crystal  method  interface energy E_int [J/m²]
Ta₂AlC in contact with diamond(110)  ML-r²SCAN  3.11
Ta2Se on Si(001)  ML-r²SCAN  0.60
Rh₃Se₈ in contact with Si(001), with Sr segregation  ML-r²SCAN  0.10
HfZn₂ in contact with AlN(0001)  ML-r²SCAN  1.21